Estimated by a model fitted to DFT

[ML-predicted r2SCAN+rVV10] tetragonal K₂PdCl₄(100) covered by hexagonal CdS(0001)A: interfacial work of separation = 0.25 J m⁻²
[ML-predicted r2SCAN+rVV10] Pm-3m LaCd(111) on I4/mmm NbPd3(112): interfacial work of separation = 2.67 J m⁻²
[ML-predicted r2SCAN+rVV10] P-3m1 La2O2S(01-11) on R-3m Ba2NF(10-14): interfacial work of separation = 0.9 J m⁻²
[ML-predicted r2SCAN+rVV10] P6/mmm ThNi2(10-10) on P4/nmm BiOCl(001) (remark: this method failed a lab check: work of separation): interfacial work of separation = 0.98 J m⁻²
[ML-predicted r2SCAN+rVV10] cubic LaH₂(111) covered by tetragonal HfH₂(101): interfacial work of separation = 1.21 J m⁻²
[ML-predicted r2SCAN+rVV10] hexagonal Nb₂AlC(10-10) covered by AuCu3-type TmIn₃(100): interfacial work of separation = 2.09 J m⁻²
[ML-predicted r2SCAN+rVV10] 413 MAX phase AlTi₄N₃(0001) covered by hexagonal Mg(10-11): interfacial work of separation = 2.77 J m⁻²
[ML-predicted r2SCAN+rVV10] CrB-type NiB(010) covered by A15 Nb₃Au(100): interfacial work of separation = 3.55 J m⁻²
[ML-predicted r2SCAN+rVV10] Re(0001) on Ta-ended Ta2AlC(0001) (211 MAX structure) (remark: this method has passed no lab check, and failed one on pairs that react): interfacial work of separation = 5.6 J m⁻²
[ML-predicted r2SCAN+rVV10] R-3m RbNdS2(10-14) on I-42d CuInTe2(110): interfacial work of separation = 0.44 J m⁻²
[ML-predicted r2SCAN+rVV10] monoclinic Nb₂Se₃(10-1) covered by delafossite PtCoO₂(0001): interfacial work of separation = 2.78 J m⁻²
[ML-predicted r2SCAN+rVV10] hexagonal Pm(0001) covered by orthorhombic SrSn(111): interfacial work of separation = 1.51 J m⁻²
[ML-predicted r2SCAN+rVV10] Fm-3m NdTe(100) on Fm-3m KBr(100) (remark: this method failed a lab check: work of separation): interfacial work of separation = 0.55 J m⁻²